# Learned estimates of DFT results for real and hypothetical materials

- rhombohedral LaY₁₂Al₃Ga₃Cu₆ (#166): ML-r2SCAN optical reflectivity R at 450 nm 49.2 %
- Cu2PS2 (R-3m): ML-r²SCAN+rVV10 optical reflectivity R at 450 nm 34.0 %
- MnCoNi6 (Fm-3m): ML-r2SCAN optical reflectivity R at 450 nm 62.8 %
- trigonal PtTiCSe (#164): ML-r2SCAN optical reflectivity R at 450 nm 43.0 %